Task: estimate the ML-r²SCAN+rVV10 result for amorphous Ta66Bi16Zn9Al9 oxide (remark: a learned potential made the glass).
Answer: modulus of elasticity in tension 86 GPa

Task: estimate the ML-r²SCAN+rVV10 result for a-Ge0.6Se0.29Te0.11 (remark: a learned potential made the glass).
Answer: modulus of elasticity in tension 40.0 GPa

Q: What does ML-r²SCAN+rVV10 give for amorphous Si83Ti11Pt6 oxynitride with 50% N (remark: a learned potential made the glass)?
A: The modulus of elasticity in tension is 152 GPa.

Q: What does ML-r²SCAN+rVV10 give for a-Ge0.64Ga0.2Te0.16 (remark: a learned potential made the glass)?
A: The modulus of elasticity in tension is 69 GPa.